Sr5MgTiSb (strontium magnesium titanium antimonide) [I4/mcm] by ML-r2SCAN meta-GGA => ρλ figure of merit along the worst transport axis 111 ×10⁻¹⁶ Ω m²